This document contains no calculations or measurements, only machine-learned estimates of what each named method would give. Some random noise has been added.

When Sn on the Si sublattice placed at the VNi3-on-Si(110) interface (remark: an idealized interface) is treated with ML-r2SCAN, the interfacial segregation energy (energy at the preferred interface site, taking the semiconductor interior as zero) is -0.2 eV.
This section concerns a single C atom replacing Si at the junction of amorphous Al0.6Ti0.4O1.7 and Si(001) (remark: an idealized interface; a learned potential made the glass), whose interfacial segregation energy (energy at the preferred interface site, taking the semiconductor interior as zero) in ML-r2SCAN is -1.6 eV.
ML-r2SCAN | interstitial Ta at the interface of Si(001) with an overlayer of Pt2Sn3 (remark: an idealized interface) | best-site segregation energy | -2.0 eV
Entry for substitutional Se in the interfacial region of AuCu/Ge(001) (remark: an idealized interface): ML-r2SCAN segregation energy per atom (most stable interface position minus a position inside the semiconductor) = -2.10 eV.
The ML-r2SCAN data give the interfacial segregation energy for a single Sb atom replacing Si at the CaGe2/Si(111) interface (remark: an idealized interface) as -0.89 eV.
Estimated dopant segregation energy (best interface site relative to the semiconductor interior, negative if the interface is preferred) for the Ti interstitial placed at the Mo-on-Si(110) interface (remark: an idealized interface) (ML-r2SCAN): -2.44 eV.
Next is the amorphous Al0.5Ca0.5O0.91N0.23/Si3Ge(001) interface with the As_Si substitutional defect (remark: an idealized interface; a learned potential made the glass), where ML-r2SCAN puts the energy of segregation (dopant at the optimal interface site minus dopant in the semiconductor) at -0.53 eV.
If you need the dopant segregation energy (positive if the dopant prefers the semiconductor interior to every interface site) for a substitutional Mg atom at the interface of Lu3Si5 on Ge(001) (remark: an idealized interface), ML-r2SCAN gives -2.08 eV.
Question: For an interstitial S atom sitting between the ErSi film and the Ge(110) surface (remark: an idealized interface), what is the energy of segregation (dopant at the optimal interface site minus dopant in the semiconductor) in ML-r2SCAN? Answer: about -2.1 eV.
With ML-r2SCAN, the dopant segregation energy (positive if the dopant prefers the semiconductor interior to every interface site) for substitutional Se on the Si site where Cr meets SiGe(110) (remark: an idealized interface) is -1.86 eV.
For Ge on a host lattice site at an interface site in the Pt/Si(110) stack (remark: an idealized interface), the interfacial segregation energy (energy at the preferred interface site, taking the semiconductor interior as zero) at the ML-r2SCAN level of theory is about -0.2 eV.
The entry for the Zr interstitial at an interface site in the Cr3Si (A15)/Si(001) stack (remark: an idealized interface) records the ML-r2SCAN dopant segregation energy (best interface site relative to the semiconductor interior, negative if the interface is preferred) as about -2.6 eV.
For the dopant segregation energy for the Al-on-Si substitution placed at the ScNi2Ga-on-Si(111) interface (remark: an idealized interface), the ML-r2SCAN value is -1.95 eV.
The ML-r2SCAN value of the segregation energy (final minus initial energy as the dopant leaves the semiconductor interior for the best interface site) for interstitial Mo at an interface site in the Ir/SiGe(110) stack (remark: an idealized interface) is -2.8 eV.
